Machine-learning estimates, not calculations

formula & symmetry & system & method & binding energy ((Mn_Hf–N_O) (q = -3) formed from Mn_Hf (q = -2) + N_O (q = -1), energy cost of separating the pair) [eV] \\
\hline
monoclinic HfO2 & P21/c & Mn on Hf's site next to N on O's site & estimated hybrid DFT (HSE06) & -0.61 \\